Learned estimates of DFT results (not calculations):

Task: estimate the ML-r2SCAN result for La6Mg19In6 (#141).
Answer: imaginary part of the interband dielectric function at 2 eV 19.9